Surrogate-model predictions for possibly hypothetical materials:

compound & theory & remark & result \\
\hline
In$_{0.4375}$Ga$_{0.5625}$As$_{0.625}$P$_{0.375}$/Al$_{0.6875}$Ga$_{0.3125}$As$_{0.5625}$P$_{0.4375}$ interface on GaAs(110) & ML-HSE06 + SOC & this method failed a lab check & VBO (In$_{0.4375}$Ga$_{0.5625}$As$_{0.625}$P$_{0.375}$ relative to Al$_{0.6875}$Ga$_{0.3125}$As$_{0.5625}$P$_{0.4375}$) 0.51 eV \\
InGaP (In fraction 0.5)/ZnMgSe (Zn fraction 0.75) interface on In$_{0.25}$Al$_{0.75}$As(001) & ML-HSE06 + SOC & this method failed a lab check & VBO (In$_{0.5}$Ga$_{0.5}$P relative to Zn$_{0.75}$Mg$_{0.25}$Se) 0.67 eV \\
In$_{0.8125}$Ga$_{0.1875}$As$_{0.1875}$P$_{0.6875}$Sb$_{0.125}$/InAlAs (In fraction 0.875) interface on GaAs(001) & ML-HSE06 + SOC & this method failed a lab check & VBO (In$_{0.8125}$Ga$_{0.1875}$As$_{0.1875}$P$_{0.6875}$Sb$_{0.125}$ relative to In$_{0.875}$Al$_{0.125}$As) -0.08 eV \\
InGaAs (In fraction 0.3125)/AlSb interface on InP(001) & ML-HSE06 + SOC & this method failed a lab check & VBO (In$_{0.3125}$Ga$_{0.6875}$As relative to AlSb) -0.35 eV \\
InGaAs (In fraction 0.8125)/InAlAs (In fraction 0.8125) interface on In$_{0.75}$Al$_{0.25}$As(001) & ML-HSE06 + SOC & this method failed a lab check & VBO (In$_{0.8125}$Ga$_{0.1875}$As relative to In$_{0.8125}$Al$_{0.1875}$As) 0.10 eV \\
AlAs0.8125P0.1875/AlAs0.6875P0.3125 on GaP(001) & ML-HSE06 + SOC & this method failed a lab check & VBO (AlAs$_{0.8125}$P$_{0.1875}$ relative to AlAs$_{0.6875}$P$_{0.3125}$) 0.08 eV \\
InGaAs (In fraction 0.9375)/In$_{0.25}$Al$_{0.75}$As$_{0.75}$Sb$_{0.25}$ interface on InP(001) & ML-HSE06 + SOC & this method failed a lab check & VBO (In$_{0.9375}$Ga$_{0.0625}$As relative to In$_{0.25}$Al$_{0.75}$As$_{0.75}$Sb$_{0.25}$) 0.19 eV \\
Mg$_{0.0625}$Cd$_{0.0625}$Zn$_{0.875}$O/AlGaN (Al fraction 0.4375) interface on AlN(10$\bar{1}$0) & ML-HSE06 + SOC & this method failed a lab check & VBO (Mg$_{0.0625}$Cd$_{0.0625}$Zn$_{0.875}$O relative to Al$_{0.4375}$Ga$_{0.5625}$N) 0.45 eV \\
In$_{0.8125}$Al$_{0.125}$Ga$_{0.0625}$Sb/AlSb interface on ZnTe(001) & ML-HSE06 + SOC & this method failed a lab check & VBO (In$_{0.8125}$Al$_{0.125}$Ga$_{0.0625}$Sb relative to AlSb) 0.62 eV \\
InGaAs (In fraction 0.8125)/AlAs interface on InP(110) & ML-HSE06 + SOC & this method failed a lab check & VBO (In$_{0.8125}$Ga$_{0.1875}$As relative to AlAs) 0.53 eV \\
In$_{0.6875}$Al$_{0.3125}$As$_{0.3125}$P$_{0.6875}$/InAsSb (Sb fraction 0.25) interface on InP(001) & ML-HSE06 + SOC & this method failed a lab check & VBO (In$_{0.6875}$Al$_{0.3125}$As$_{0.3125}$P$_{0.6875}$ relative to InAs$_{0.75}$Sb$_{0.25}$) -0.87 eV \\
GaAs0.125Sb0.875/Al0.5Ga0.5Sb on InP(110) & ML-HSE06 + SOC & this method failed a lab check & VBO (GaAs$_{0.125}$Sb$_{0.875}$ relative to Al$_{0.5}$Ga$_{0.5}$Sb) 0.11 eV \\